These calculated values have been blurred a little, so none is exact.

Approximate hybrid DFT (HSE06) puts the binding energy (positive if they attract) (between neutral defects) for a substitutional P impurity at the Se site neighboring a substitutional Ta impurity at the W site in 2H-WSe2 at -0.09 eV.
In the case of α-Al(111) on monoclinic Ta2O5(100) (remark: this method failed a lab check: a barrier's change between two metals on one substrate), the electron barrier from approximate r2SCAN+rVV10 with HSE06 band edges is 1.0 eV.
Question: For the interface of Ge on Si(001), what is the valence band offset (Ge less Si) in approximate DFT (r2SCAN)? Answer: about 0.6 eV.
For the migration barrier (within the (0 0 1) plane) of diffusion of the C_O-V_O complex in wurtzite BeO (q=0), approximate hybrid DFT (HSE06) yields 2.69 eV.
Within approximate hybrid DFT (HSE06), the binding energy (positive if they attract) (between neutral defects) for a substitutional Ge impurity at the Si site neighboring O in an interstitial position in beta-Si3N4 comes to about 0.07 eV.
Using approximate hybrid DFT (HSE06), we find that the binding energy (positive if they attract) (between neutral defects) for a substitutional Si impurity at the In site neighboring a substitutional Te impurity at the As site in CuAu-type In0.5Ga0.5As (ordered alloy structure) is about -0.90 eV.
